Surrogate-model predictions for possibly hypothetical materials

Compound	Method	Remark	Threshold voltage shift [V]
amorphous SiO2/HfO2 with an oxide layer of 75% Pb and 25% Mo	ML-r²SCAN	a learned potential made the glass; this method failed a lab check; the HfO2 is largely crystalline	-0.751
SiO2/HfO2 (amorphous, oxide dipole layer with Be/Sn = 50/50)	ML-r²SCAN	a learned potential made the glass; this method failed a lab check; the HfO2 is largely crystalline	0.024